Machine-learning estimates, not calculations

1. monoclinic hafnium(IV) oxide (space group P2_1/c, monoclinic), nearest-neighbor Ti(Hf)–Cu(Hf) pair: estimated hybrid DFT (HSE06) complex binding energy for neutral defects (energy released on pairing) 0.31 eV